Surrogate-model predictions

compound & theory & remark & work per unit area to separate the interface into two free surfaces [J/m2] \\
\hline
YSi (111) (Cmcm)/SnO$_{2}$ (100) (P4$_{2}$/mnm) interface & surrogate r²SCAN+rVV10 & this method failed a lab check: work of separation & 2.19 \\